Q: What does ML-r2SCAN give for Cr2MnFeO6 (P21/c)?
A: The μ0M is 0.115 T.